{"formula": "tetragonal Y3Ge6N11", "sg": "P4bm", "xc": "ML-r²SCAN", "gap slope with pressure [meV/GPa]": 29}
{"formula": "tetragonal Ag3CSe4", "sg": "I-42m", "xc": "ML-r²SCAN", "universal anisotropy index": 0.84}